# Estimates from a network trained on simulations for real and hypothetical materials (not simulated directly)

Li2CdSiTe4 (space group I-42m, #121) by ML-DD-r2SCANH with spin-orbit coupling => difference between the lowest direct and fundamental band gaps (E_dir − Eg) in DD-r2SCANH 0.062 eV